Please note that all values here are machine-learned estimates of the indicated method's results, not actual calculations or measurements. Some random noise has been added.

Density functional theory with ML-estimated DFT (r2SCAN) puts the film-substrate work of separation (including relaxation, with the impurity remaining on the surface where it is more stable) for Pt(111)/rock salt-type VN(001) with 7.6 atoms of O per square nanometre between film and substrate (remark: not checked against measurements) at about 0.1 J/m2.
Question: For wurtzite-type ZnO(101̄0) covered first with S at a coverage of 0.87 ML and then with Re(0001) (remark: this method failed a lab check: a work of adhesion's change between two substrates), what is the relaxed work of separation in ML-estimated r2SCAN+rVV10? Answer: 0.54 J/m2.
Here the work of adhesion (energy per area to part the interface into relaxed surfaces, leaving the impurity where the energy is lower) for the TiAl(101)/Al-terminated 211 MAX-type V₂AlC(0001) stack with O at a coverage of 0.71 ML between the layers (remark: not checked against measurements) is given by ML-estimated DFT (r2SCAN) as 1.4 J/m2.
For reference, the ML-estimated r2SCAN+rVV10 relaxed adhesion energy (work per area to split the interface, minimized over which surface keeps the impurity) for Pt(001) deposited over an amount of H equivalent to 0.35 ML on rock salt-type MgO(110) (remark: this method failed a lab check: a work of adhesion's change between two substrates) is 1.9 J/m2.
Using ML-estimated r2SCAN+rVV10, we find that the separation energy per unit area (after relaxation, impurity kept on the side that minimizes the energy) for the Ag(111)-on-ζ-Fe2N-type W₂C(101) interface carrying an amount of O equivalent to 0.75 ML (remark: this method has passed no lab check, and failed one on pairs that react) is 0.8 J/m2.
Within the ML-estimated r2SCAN+rVV10 approximation, the relaxed work of separation (impurity left on the energetically preferred surface) for Zn(0001) on Ti-terminated 211 MAX-type Ti₂AlC(0001) with 5.3 atoms of P per square nanometre trapped beneath the film (remark: this method has passed no lab check, and failed one on pairs that react) takes the value about 2.0 J/m2.
If you need the separation energy per unit area (after relaxation, impurity kept on the side that minimizes the energy) for the TiN(001)-on-anti-CdI2-type Ta₂C(011̄1) interface carrying an amount of C equivalent to 1/4 ML (remark: not checked against measurements), ML-estimated DFT (r2SCAN) gives 1.2 J/m2.
